Estimates for ideal, clean interfaces

With ML-r²SCAN+rVV10, we obtain for tetragonal VNi$_3$(112)/cubic TiRu(111) an ideal work of separation of 4.51 J m-2.